# Predictions of a model fitted to DFT for materials that may not exist

[ML-HSE06] Ga4 Ge1 Sb2 Te1 (I-42m), (1 0 1) slab, from the bulk band edges: ionization potential = 4.9 eV